Sm12Mn3Bi2O27 (space group C2)
functional: ML-r2SCAN meta-GGA
bulk modulus: 142 GPa

Y3ScO6 (space group No. 148), (21-34) facet, from the bulk band edges
functional: ML-HSE06 hybrid DFT
VBM depth below vacuum: 6.14 eV